A fitted model's guesses for real and hypothetical materials (not first-principles results):

## cubic ZnAl2O4 (100) with an orthorhombic Pd3S (001) overlayer, fit 3
ML-r2SCAN+rVV10 with HSE06 band edges results
remark: this method failed a lab check
φ_Bn: 2.67 eV

## zircon-type HfSiO4 (101) with a tetragonal MoSi2 (101) overlayer
ML-r2SCAN+rVV10 with HSE06 band edges results
remark: this method failed a lab check
φ_Bn: 3.57 eV

## antifluorite K2S (111) with a hexagonal La (0001) overlayer
ML-r2SCAN+rVV10 with HSE06 band edges results
remark: this method failed a lab check
φ_Bn: 0.19 eV

## P213 CoSi(110) on 4H SiC(10-10)
ML-r2SCAN+rVV10 with HSE06 band edges results
remark: this method failed a lab check
φ_Bn: 1.70 eV

## cubic NaBr (100) with a tetragonal TiSb2 (112) overlayer
ML-r2SCAN+rVV10 with HSE06 band edges results
remark: this method failed a lab check
φ_Bn: 2.12 eV

## tetragonal Tb2O2Te (103) with a monoclinic MoO2 (010) overlayer
ML-r2SCAN+rVV10 with HSE06 band edges results
remark: this method failed a lab check; 4f levels left out
φ_Bn: 1.28 eV

## P63/mmc Ta2AlC(0001) on F-43m ScPdSb(110)
ML-r2SCAN+rVV10 with HSE06 band edges results
remark: this method failed a lab check
φ_Bn: 0.34 eV

## thortveitite-type In2Si2O7 (010) with a 3C-Ag (100) overlayer, fit 3
ML-r2SCAN+rVV10 with HSE06 band edges results
remark: this method failed a lab check
φ_Bn: 1.72 eV

## cubic La2Hf2O7 (110) with a hexagonal LaCu2 (10-10) overlayer
ML-r2SCAN+rVV10 with HSE06 band edges results
remark: this method failed a lab check
φ_Bn: 1.66 eV

## cubic Y2O3 (110) with a tetragonal Sn (110) overlayer
ML-r2SCAN+rVV10 with HSE06 band edges results
remark: this method failed a lab check
φ_Bn: 1.90 eV

## Fm-3m Pt(110) on Fm-3m K2Te(111)
ML-r2SCAN+rVV10 with HSE06 band edges results
remark: this method failed a lab check
φ_Bn: 0.45 eV

## orthorhombic Sr2Si (001) with a body-centered cubic W (100) overlayer, fit 2
ML-r2SCAN+rVV10 with HSE06 band edges results
remark: this method failed a lab check
φ_Bn: 0.26 eV

## TiO2 (101) (P42/mnm) with a TaN (10-10) (P-6m2) overlayer
ML-r2SCAN+rVV10 with HSE06 band edges results
remark: this method failed a lab check
φ_Bn: 0.97 eV

## cubic ZnTe (110) with a hexagonal Ti3Se4 (11-20) overlayer, fit 2
ML-r2SCAN+rVV10 with HSE06 band edges results
remark: this method failed a lab check
φ_Bn: 1.03 eV

## B1 MgO (100) with a hexagonal NbAu2 (10-11) overlayer
ML-r2SCAN+rVV10 with HSE06 band edges results
remark: this method failed a lab check
φ_Bn: 3.26 eV

## tetragonal CuInS2 (101) with a face-centered cubic Pt (100) overlayer
ML-r2SCAN+rVV10 with HSE06 band edges results
remark: this method failed a lab check
φ_Bn: 0.40 eV